triclinic HgB2Te2Se2 (P1, triclinic) was studied in ML-DFT-HSE06, where its ion-clamped dielectric constant equals 8.9.
cubic SmCoSe (P213, cubic) was studied in ML-DFT-r2SCAN, where its hole effective mass equals 1.99 m_e.
Within ML-r2SCAN+rVV10 with HSE06 band edges, the CaTe (100) (Fm-3m)/Si (100) (Fd-3m) heterojunction, fit 4 is found to have a valence band discontinuity ΔE_v (positive if higher in the film) of -0.82 eV.
Within ML-r2SCAN+D3, amorphous Se-Si-Sb-Ge (32 at.% Si, 16 at.% Sb and 4 at.% Ge, balance Se) (remark: a learned potential made the glass) is found to have an energy of formation per atom of -0.21 eV per atom.
Within ML-DFT-HSE06, amorphous As90Mg10 oxynitride with 27% N (remark: a learned potential made the glass) is found to have an estimated E_g including tail states of 3.34 eV.
Within ML-r2SCAN and HSE06, monoclinic Fe15GdO24 (C2, monoclinic) is found to have an ion-clamped dielectric constant of 5.34.
Within ML-r2SCAN+rVV10, triclinic K11Bi5O12 (P1, triclinic) is found to have a shear modulus μ of 14.4 GPa.
Within ML-r2SCAN+rVV10 with HSE06 band edges, the ZnGa2O4 (111) (Fd-3m)/CuInSe2 (110) (I-42d) heterojunction is found to have a valence band discontinuity ΔE_v (positive if higher in the film) of -2.34 eV.
Within ML-r2SCAN+U, tetragonal Y3MoO6 (P4/m, tetragonal) is found to have an estimated energy band gap of 2.46 eV.
a Pt5Ga3 contact to Si (111) was studied in ML-r2SCAN with HSE06 band edges (remark: this method failed a lab check), where its n-type Schottky barrier height equals 0.74 eV.
K4HgBi2 (R-3m) was studied in ML-r2SCAN+rVV10, where its hole effective mass equals 2.55 m_e.
a (010)-oriented monoclinic W2Co3Ru3 surface (Pm, monoclinic) was studied in ML-DFT-r2SCAN, where its work function equals 4.77 eV.
NiZn on InAlAs2(110) was studied in ML-r2SCAN with HSE06 band edges (remark: this method failed a lab check), where its n-type Schottky barrier height equals 0.47 eV.
Within ML-r2SCAN with HSE06 band edges, a NbNi3 contact to GaN (000-1) (remark: this method failed a lab check) is found to have an n-type Schottky barrier height of 1.03 eV.
orthorhombic MgBe2H18Br6N6 (Pnma, orthorhombic) was studied in ML-r2SCAN+rVV10 (remark: without LO-TO splitting), where its maximum zone-center phonon frequency (no LO-TO splitting) equals 3754 1/cm.
a (01-15)-oriented rhombohedral MgY4C3 surface (R-3m, rhombohedral) was studied in ML-DFT-r2SCAN, where its surface energy σ equals 1.06 J/m².
Within ML-DFT-r2SCAN, a neutral Se vacancy in CuAlSe2 (I-42d) (Se-rich) is found to have a formation enthalpy of 3.44 eV.
Within ML-DFT-r2SCAN, the (211) surface of RbTi2(PO4)3 (P213) is found to have an IP of 6.93 eV.
the ZnS (100) (F-43m)/Sb2Te3 (0001) (R-3m) heterojunction was studied in ML-r2SCAN+rVV10 with HSE06 band edges, where its valence band discontinuity ΔE_v (positive if higher in the film) equals -0.60 eV.
Within ML-DFT-HSE06, rhombohedral Y2Ga2Te (R-3m, rhombohedral) is found to have an estimated energy band gap of 0.00 eV.
orthorhombic Cu2Pd3O5 (Cccm, orthorhombic) was studied in ML-r2SCAN+U, where its CBM effective mass equals 2.05 m_e.
A dilute Hf solute in body-centered tetragonal indium was studied in ML-DFT-r2SCAN, where its enthalpy of solution from the pure element equals 0.12 eV.
Within ML-DFT-r2SCAN, Mg2TiTa2N6 (C2/m) is found to have a bulk modulus B of 185 GPa.
the interface between Cd (0001) and Ti2N (111) was studied in ML-r2SCAN+rVV10 (remark: this method failed a lab check), where its ideal work of separation equals 1.70 J/m².